Estimated by a model fitted to DFT

According to ML-estimated HSE06, Al on Si's site next to interstitial Be in 3C-SiC has a pair binding energy at total charge +1 of 1.61 eV.
At the ML-HSE06 level, a complex of tantalum substituting for hafnium and tungsten substituting for hafnium in monoclinic HfO2 (remark: shallow levels aren't counted) shows a transition level above valence band (-1/-2) of 5.34 eV.
According to ML-estimated HSE06, a Cl atom occupying an O site next to Nb on the Al site in θ-Al2O3 has a binding energy with the Fermi level at mid-gap of -0.39 eV.